Predictions of a model fitted to DFT for possibly hypothetical materials (not first-principles results):

At the ML-DFT-r2SCAN level, orthorhombic SrAg5Sc7 (space group Imm2, no. 44) shows a daylight transmittance of a 10 nm film of 37.6 %.

At the ML-DFT-r2SCAN level, cubic Zn4MgB3N6 (space group Im-3m, no. 229) shows a daylight transmittance of a 10 nm film of 93 %.

At the ML-DFT-r2SCAN level, tetragonal La2IrZnC (space group P4/mmm, no. 123) shows a daylight transmittance of a 10 nm film of 31.0 %.

At the ML-DFT-r2SCAN level, tetragonal Ca2SrCu2 (space group P4/mbm, no. 127) shows a daylight transmittance of a 10 nm film of 45.1 %.

At the ML-DFT-r2SCAN level, Ag5Zn4Ge (space group P4/mmm) shows a daylight transmittance of a 10 nm film of 25.4 %.

According to ML-DFT-r2SCAN, rhombohedral ScRh2Ga2 (space group R-3m, no. 166) has a daylight transmittance of a 10 nm film of 26.9 %.

At the ML-DFT-r2SCAN level, orthorhombic La4Hf6Mg12Sc3Ir3 (space group Pmma, no. 51) shows a daylight transmittance of a 10 nm film of 26.3 %.

According to ML-DFT-r2SCAN, monoclinic Gd2RhIn2 (space group C2/m, no. 12) has a daylight transmittance of a 10 nm film of 28.8 %.